AlxGa1−xAs (x = 0.3125)/In0.25Al0.0625Ga0.6875Sb heterostructure, coherently strained to (001)-oriented GaAs by ML-HSE06 + SOC (remark: this method failed a lab check) -> hole barrier from the first layer into the second -1.4 eV
Al0.5625Ga0.4375As0.1875P0.8125/AlP on AlAs(001) by ML-HSE06 + SOC (remark: this method failed a lab check) -> hole barrier from the first layer into the second 0.3 eV
GaAs1−xSbx (x = 0.375)/ZnSe1−xTex (x = 0.75) heterostructure, coherently strained to (110)-oriented InP by ML-HSE06 + SOC (remark: this method failed a lab check) -> hole barrier from the first layer into the second 0.5 eV
GaAs1−xSbx (x = 0.3125)/In0.75Al0.25As0.4375P0.5625 heterostructure, coherently strained to (001)-oriented InAs by ML-HSE06 + SOC (remark: this method failed a lab check) -> hole barrier from the first layer into the second 0.6 eV
InxAl1−xP (x = 0.875)/Ge heterostructure, coherently strained to (110)-oriented AlAs by ML-HSE06 + SOC (remark: this method failed a lab check) -> hole barrier from the first layer into the second -0.9 eV
Si0.125Ge0.8125Sn0.0625/Al0.3125Ga0.6875As0.8125P0.1875 heterostructure, coherently strained to (001)-oriented Al0.0625Ga0.9375Sb by ML-HSE06 + SOC (remark: this method failed a lab check) -> hole barrier from the first layer into the second 0.6 eV
ZnxCd1−xSe (x = 0.375)/MgS1−xSex (x = 0.6875) heterostructure, coherently strained to (001)-oriented Zn0.625Cd0.375Se by ML-HSE06 + SOC (remark: this method failed a lab check) -> hole barrier from the first layer into the second 1.0 eV
ZnxCd1−xSe (x = 0.4375)/Cd0.0625Mg0.9375S0.6875Se0.3125 heterostructure, coherently strained to (110)-oriented Ge by ML-HSE06 + SOC (remark: this method failed a lab check) -> hole barrier from the first layer into the second 1.2 eV
InAs/InxAl1−xAs (x = 0.4375) heterostructure, coherently strained to (001)-oriented In0.9375Al0.0625As by ML-HSE06 + SOC (remark: this method failed a lab check) -> hole barrier from the first layer into the second 0.1 eV
GaAs1−xPx (x = 0.0625)/AlxGa1−xP (x = 0.3125) heterostructure, coherently strained to (001)-oriented In0.3125Al0.6875As by ML-HSE06 + SOC (remark: this method failed a lab check) -> hole barrier from the first layer into the second 0.4 eV
In0.9375Al0.0625As0.5625P0.4375/In0.3125Al0.1875Ga0.5As on InP(001) by ML-HSE06 + SOC (remark: this method failed a lab check) -> hole barrier from the first layer into the second -0.1 eV
InxGa1−xP (x = 0.5625)/AlxGa1−xAs (x = 0.875) heterostructure, coherently strained to (001)-oriented GaAs by ML-HSE06 + SOC (remark: this method failed a lab check) -> hole barrier from the first layer into the second 0.0 eV